Estimates, from a fitted model

Columns: ML-estimated highest optical mode frequency [cm⁻¹]; ML-estimated thermal conductivity [W/(cm K)]; ML-estimated bulk modulus B [GPa]; ML-estimated average atomic volume [Å³]; ML-estimated energy of formation [eV/atom]
Ca3SrNb2O9 is 806, 0.0203, 120, 13.47, -3.2
TiP2O3Br8 is 1012, 0.0094, 10.1, 27.7, -1.3
Ba2AgIn3 is 140, 0.075, 35.5, 31.4, -0.49
GeH4NCl3O is 2568, 0.0107, 13.1, 15.65, -0.9
Co2Hf2O7 is 759, 0.052, 219, 10.29, -2.6
CuI0.2Cr0.8 is 273, 0.103, 88, 15.15, 0.02
TlCeGa4Se8 is 293, 0.0062, 36.6, 26.4, -1.0
GaCeSi is 369, 0.0311, 86, 21.8, -0.72
Ta2V is 281, 0.215, 188, 16.78, -0.03
Cs2Ag0.99Na0.01BiCl6 is 277, 0.00403, 27.2, 31.5, -1.5
Pb0.32Co0.08Sn0.4In0.2Te is 92.6, 0.0068, 36.3, 31.0, -0.32
calcium metaplumbate (CaPbO3) is 591, 0.0277, 130, 13.69, -2.0
CsCrTe2 is 221, 0.0124, 31.0, 32.3, -0.75
LaNdSi is 231, 0.0435, 54, 28.7, -0.66
Li3HgIBr3 is 306, 0.0060, 18.7, 27.3, -1.3
Ba3OBr2 is 223, 0.0447, 32.5, 32.1, -2.4
cubic LuF2 (No. 225) is 362, 0.126, 91, 13.85, -3.6
CaAl2Te4 is 354, 0.0114, 28.2, 31.2, -1.0
BeNa8SF8 is 638, 0.0239, 42.2, 13.87, -2.8
Sr3AsN is 324, 0.0192, 55, 26.0, -1.1
CaLuHN2 is 2305, 0.082, 76, 13.45, -1.3
Cs2PdCl5 is 341, 0.0081, 11.3, 32.2, -1.5
ZnScO2 is 651, 0.062, 140, 12.24, -2.9
Na0.4Ag0.6SiBO4 is 1307, 0.0209, 90, 11.15, -2.5